Zn2Si3Ni3O14 (space group Pmmm, No. 47) was studied in ML-r2SCAN meta-GGA, where its B0 equals 145 GPa.
Within ML-r2SCAN+rVV10 with HSE06 band edges, Cmcm Ca3VN3(010) on C2221 Y3TaO7(110) is found to have a barrier height for holes going from the film to the substrate of 3.0 eV.
Within ML-r2SCAN with HSE06 band edges, NiP on AlGaN2(0001) (remark: this method failed a lab check) is found to have a Schottky barrier to the conduction band of 1.8 eV.
the InAl/HfSiO4 interface was studied in ML-r2SCAN meta-GGA (remark: a learned potential made the glass; this method failed a lab check), where its EWF equals 4.1 eV.
P on Sc's site in ScGa7Ag2P11 (space group P-1) was studied in ML-HSE06 hybrid DFT (remark: further charges may be stable), where its (+/0) thermodynamic transition level above the valence band edge equals 0.4 eV.
Pnma SrGd2O4(001) on R-3c NaNO3(10-14), fit 2 was studied in ML-r2SCAN+rVV10 (remark: this method failed a lab check), where its work of separation W_sep equals 0.7 J/m2.
The (001) surface of Li2Y3PuSb10Se22 (space group C2) (from the bulk band edges) was studied in ML-r2SCAN meta-GGA, where its ionization potential (IP) equals 5.2 eV.
The (001) face of KTlGa2Se4 (space group P-421m, No. 113) was studied in ML-r2SCAN+rVV10, where its ionization potential (IP) equals 4.4 eV.